# Approximate values from a learned model (not calculations)

ML-r²SCAN with HSE06 band edges gives the HfOs–Si(111) interface, with segregated Cl (remark: this method failed a lab check) a Φ_Bp of 0.71 eV. ML-DFT (r2SCAN) predicts that Cs2RbSc9O15 in P3m1 has a magnitude of the hydrostatic piezoelectric coefficient d_h of 0.78 pC/N. ML-DFT (r2SCAN) predicts that strontium aluminum fluoride (SrAlF5) in P212121 has a stiffness coefficient c33 of 122 GPa. ML-DFT (r2SCAN) gives Ag5ScIn4Se10 in I-42d an electron Fröhlich parameter α_e of 0.348.